Al2CuMgSb2O2 [P-4m2] by ML-r²SCAN => G-modulus 29.6 GPa
intermetallic Pt2OsPd [Fm-3m] by ML-r²SCAN => G-modulus 87 GPa
TaSi [Cm] by ML-r²SCAN => G-modulus 110 GPa
zirconium nitride (Zr24N31) [R3] by ML-r²SCAN => G-modulus 108 GPa
strontium aluminum ruthenium oxide (SrAlRuO6) [P312] by ML-r²SCAN => G-modulus 43.7 GPa
calcium zinc iridium oxide (Ca7ZnIr16O48) [Cm] by ML-r²SCAN => G-modulus 39.9 GPa
intermetallic Pd2Pt2Cu5 [P-1] by ML-r²SCAN => G-modulus 55 GPa
LaGdCu2GeSi [P3m1] by ML-r²SCAN => G-modulus 54 GPa